Estimates for ideal, clean interfaces

Within surrogate r²SCAN+rVV10, a H-phase Ti2AlN(0001)/rhombohedral NaNO3(11-20) stack (remark: this method failed a lab check: work of separation) is found to have a work of separation W_sep of 5.97 J m-2.